Formula & Space group & Functional & Result \\
\hline
Nb$_{4}$CoGeC$_{2}$ & P$\bar{6}$m2, no. 187 & ML-DFT-r2SCAN & elastic constant (C44) 124.5 GPa \\
Co$_{3}$Ni$_{2}$Rh$_{2}$ & C2/m, no. 12 & ML-DFT-r2SCAN & interband ε2 (0.75 eV) 69 \\
LiHg$_{2}$AlS$_{4}$ & I222, no. 23 & ML-r2SCAN+rVV10 & estimated band gap with spin-orbit coupling 1.81 eV \\
H$_{10}$C$_{7}$SeN$_{2}$O$_{3}$ & P$\bar{1}$, no. 2 & ML-r2SCAN+rVV10 shifted to the HSE06 gap & Abbe number 19.2 \\
TaTiAl$_{2}$V$_{5}$Fe$_{6}$ & Pm$\bar{3}$m, no. 221 & ML-DFT-r2SCAN & states at Fermi level with spin-orbit coupling 0.283 per eV per atom \\
KYO$_{2}$ & Pnma, no. 62 & ML-r2SCAN and HSE06 & strongest infrared line 277 cm-1 \\
Ni$_{3}$Sb$_{2}$ & R$\bar{3}$, no. 148 & ML-DFT-r2SCAN & absorption of a small sphere in water (400 to 700 nm) 18.5 μm²/μm³ \\
Ta$_{2}$NiTlSe & P3m1, no. 156 & ML-r2SCAN+rVV10 & Debye temperature 208 K \\